# A fitted model's guesses for real and hypothetical materials (not calculations)

With ML-HSE06 hybrid DFT, we obtain for MnSi2B2O8 (P321) an optical permittivity ε_opt of 2.81.

Calculations on Ti3AgC3O14 (P21/c) with ML-HSE06, on the structure from r2SCAN yield an optical permittivity ε_opt of 4.78.

With ML-HSE06 hybrid DFT, we obtain for Cu2ZrI6 (#58) an optical permittivity ε_opt of 5.27.

Calculations on ScY3S6 (R-3) with ML-r2SCAN meta-GGA yield a high-frequency dielectric constant ε_∞ (r2SCAN) of 5.63.

With ML-r2SCAN and r2SCAN+rVV10, we obtain for ordered CaSe0.75S0.25 (#221) an optical permittivity ε_opt of 4.95.

With ML-r2SCAN meta-GGA, we obtain for CsZrTiNbO7 (#2) a high-frequency dielectric constant ε_∞ (r2SCAN) of 3.74.

Calculations on NaLaFeWS6 (#4) with ML-r2SCAN+U and HSE06 yield an optical permittivity ε_opt of 7.27.

Calculations on YAg3PdO4 (C2/c) with ML-HSE06 hybrid DFT yield an optical permittivity ε_opt of 5.84.

Calculations on Cs3Ge8Bi (#44) with ML-r2SCAN meta-GGA yield an optical permittivity ε_opt of 7.65.

Calculations on NaAl2(OH)6Cl (#193) with ML-HSE06 hybrid DFT yield an optical permittivity ε_opt of 2.34.

With ML-r2SCAN meta-GGA, we obtain for GeOsSe (#14) a high-frequency dielectric constant ε_∞ (r2SCAN) of 17.9.

With ML-HSE06 hybrid DFT, we obtain for Cs3PaF8 (#139) an optical permittivity ε_opt of 2.18.

Calculations on CsAgP2O6 (#14) with ML-r2SCAN meta-GGA yield a high-frequency dielectric constant ε_∞ (r2SCAN) of 2.58.

With ML-r2SCAN meta-GGA, we obtain for Ga3P3N8 (#212) a high-frequency dielectric constant ε_∞ (r2SCAN) of 5.14.

With ML-r2SCAN meta-GGA, we obtain for Sr2P2TeO9 (#2) an optical permittivity ε_opt of 3.09.

Calculations on BeHfTa2O8 (#15) with ML-HSE06 hybrid DFT yield an optical permittivity ε_opt of 4.36.

Calculations on HgTiTeO6 (#149) with ML-r2SCAN meta-GGA yield an optical permittivity ε_opt of 4.84.

Calculations on H29C30I2N7O3 (#164) with ML-HSE06 hybrid DFT yield an optical permittivity ε_opt of 2.95.

With ML-r2SCAN+U and HSE06, we obtain for SrNb2O6 (#150) an optical permittivity ε_opt of 4.36.

With ML-HSE06 hybrid DFT, we obtain for B2SbAs (#42) an optical permittivity ε_opt of 10.1.

With ML-HSE06, on the structure from r2SCAN+U, we obtain for AsMoO5 (#2) an optical permittivity ε_opt of 4.44.

With ML-HSE06 hybrid DFT, we obtain for Rb5LiPb7Se8O23 (#160) an optical permittivity ε_opt of 3.60.

With ML-HSE06 hybrid DFT, we obtain for VAsO4F (#59) an optical permittivity ε_opt of 3.49.

Calculations on BaCeCuTe3 (P-1) with ML-HSE06 hybrid DFT yield an optical permittivity ε_opt of 7.37.

Calculations on AgBiGeTe4 (#82) with ML-HSE06 hybrid DFT yield an optical permittivity ε_opt of 14.1.

Calculations on RaMg2Ga3F15 (P1) with ML-HSE06 hybrid DFT yield an optical permittivity ε_opt of 2.13.

With ML-r2SCAN meta-GGA, we obtain for As2O5 (#62) a high-frequency dielectric constant ε_∞ (r2SCAN) of 3.36.

Calculations on C18H14ClNO4 (P-1) with ML-HSE06 hybrid DFT yield an optical permittivity ε_opt of 2.97.

Calculations on Na2Ga3AsO8 (#166) with ML-r2SCAN meta-GGA yield a high-frequency dielectric constant ε_∞ (r2SCAN) of 3.28.

Calculations on Sr2ScUS6 (#14) with ML-r2SCAN meta-GGA yield an optical permittivity ε_opt of 6.39.

With ML-r2SCAN meta-GGA, we obtain for Ba4GaON3 (#61) an optical permittivity ε_opt of 5.91.

Calculations on Ge2CeO6 (#5) with ML-r2SCAN meta-GGA yield a high-frequency dielectric constant ε_∞ (r2SCAN) of 4.07.